{"formula": "Cd(0001)/Ca4P2O(001) junction", "xc": "ML-r2SCAN+rVV10", "shortest nearest-neighbour distance across the interface [angstrom]": 2.80}
{"formula": "TiSi(001)/ZnSnAs2(110) junction", "xc": "ML-r2SCAN+rVV10", "shortest nearest-neighbour distance across the interface [angstrom]": 2.37}
{"formula": "PtCoO2(0001)/Pd2B(110) junction", "xc": "ML-r2SCAN+rVV10", "shortest nearest-neighbour distance across the interface [angstrom]": 2.21}
{"formula": "Fm-3m NdN(100) on P42/mnm SnO2(100)", "xc": "ML-r2SCAN+rVV10", "shortest nearest-neighbour distance across the interface [angstrom]": 2.50}